Predictions of a model fitted to DFT (not first-principles results).

| compound | space group | system | theory | remark | result |
|---|---|---|---|---|---|
| ZrIr3 on top of 4H-SiC(0001) | - | - | ML-r²SCAN with HSE06 band edges | this method failed a lab check | n-type Schottky barrier 1.45 eV |
| SiSn3Te3Pb2W2Se2 | P-1, No. 2 | - | ML-r²SCAN+rVV10 | - | estimated band gap 0.20 eV |
| PtIrZr6O16 | Cmc2_1, No. 36 | - | ML-r²SCANh | without LO-TO splitting | highest optical phonon frequency at Γ 790 cm^-1 |
| MgP2 | C2/c, No. 15 | - | ML-r²SCAN+rVV10 | - | isotope-pure κph at T = 300 K, averaged over directions (BTE, r2SCAN) 11.5 W/(m·K) |
| interface between Ag(111) and anti-anatase-type Mo2N(101) | - | - | ML-r²SCAN+rVV10 | this method failed a lab check | interface separation energy 2.13 J/m² |
| BaAsOF4 | Pbcm, No. 57 | - | ML-r2SCAN | - | modulus of rigidity (G) 17.4 GPa |
| Sc8PTe4Se3(10-17) surface | R-3m, No. 166 | - | ML-RPBE | - | E_ads(H) from RPBE -0.40 eV |
| BiGaO3(100) [Pcca]/ScTaO4(010) [P2/c] heterointerface | - | - | ML-r²SCAN+rVV10 with HSE06 band edges | - | valence band offset (BiGaO3 relative to ScTaO4) 1.03 eV |
| SrZrTiCo2 | I-4m2 | - | ML-r2SCAN | - | plasma frequency ωp 2.69 eV |
| ZnIrReGe | Fmm2, No. 42 | - | ML-r2SCAN | - | plasma frequency ωp 3.51 eV |
| W | Im-3m, No. 229 | Si at infinite dilution | ML-r2SCAN | - | enthalpy of solution from the pure element 0.53 eV |
| bilayer TiNbSe4 | - | - | ML-r²SCAN+rVV10 | this method failed a lab check | separation energy per unit area 0.356 J/m² |